# Approximate values from a learned model for known or invented materials

C20H28Br2N8 in P-1
functional: ML-r2SCAN+rVV10
effective mass of a hole (m*_h): 8.2 m₀

(010)-oriented CdZrO3 surface in C222_1, from the bulk band edges
functional: ML-HSE06
IP: 7.44 eV

stack of two GeI2 monolayers
functional: ML-r2SCAN+rVV10
remark: this method failed a lab check
reversible work of separation per unit interface area: 0.202 J m⁻²

ZrCrTaO6 in P4_2nm
functional: ML-PBEsol+U
remark: without LO-TO splitting
highest-frequency Γ mode without LO–TO splitting: 826 cm^-1

Hf in P6_3/mmc, single iridium impurity atom
functional: ML-r2SCAN
heat of solution ΔH_sol from the pure element: -0.38 eV

(110)-oriented Ba2AlSbN4 surface in Pmn2_1, from the bulk band edges
functional: ML-HSE06
IP: 2.71 eV

(0001)-oriented Li2Zr3N4 surface in P3m1
functional: ML-r2SCAN
E_surf: 0.28 J m⁻²

Fe(110) on top of ilmenite-structured ZnTiO3(10−14)
functional: ML-r2SCAN+rVV10
remark: this method failed a lab check
interfacial cleavage energy: 1.81 J m⁻²

Sr3Ca4Cd4Sb4Te5 in R-3m
functional: ML-G0W0 with spin-orbit coupling
predicted band gap: 1.28 eV

amorphous Ga0.91La0.09O1.5
functional: an ML model of a learned potential
ρ_mass: 4.50 g/cc

amorphous Zr0.62Sr0.38O1.62
functional: ML-r2SCAN
remark: a learned potential made the glass
dielectric constant κ (static): 18.3

I4/mmm Ca4P2O(001) on P3221 SiO2(10-10)
functional: ML-r2SCAN+rVV10 with HSE06 band edges
valence band discontinuity ΔE_v (positive if higher in Ca4P2O): 4.21 eV